# A fitted model's guesses for known or invented materials (not simulated directly)

[ML-DFT (r2SCAN)] Ca2HfO4 (No. 9): F_vib(200 K) = 48.0 meV/atom
[ML-DFT (r2SCAN)] FeVSi2O6 (No. 33): F_vib(200 K) = 80.4 meV/atom
[ML-DFT (r2SCAN)] SrBe3(CO3)4 (R-3): F_vib(200 K) = 112.4 meV/atom
[ML-r2SCAN+rVV10] Sb (P3121): F_vib(200 K) = -21.2 meV/atom
[ML-DFT (r2SCAN)] KMgNbO4 (No. 8): F_vib(200 K) = 50.9 meV/atom
[ML-r2SCAN+U] Na6MnF8 (No. 225): F_vib(200 K) = 28.2 meV/atom
[ML-DFT (r2SCAN)] ZrBIn2 (No. 129): F_vib(200 K) = 17.2 meV/atom
[ML-DFT (r2SCAN)] Zn2V2O7 (P-1): F_vib(200 K) = 59.4 meV/atom
[ML-DFT (r2SCAN)] Pr3Sc3S6N2 (No. 15): F_vib(200 K) = 26.0 meV/atom
[ML-r2SCAN+rVV10] zirconyl fluoride (ZrOF2) (No. 4): F_vib(200 K) = 51.2 meV/atom
[ML-r2SCAN+U] manganese orthogermanate (Mn2GeO4) (No. 55): F_vib(200 K) = 56.3 meV/atom
[ML-r2SCAN+U] CaCoNb2O7 (No. 2): F_vib(200 K) = 56.6 meV/atom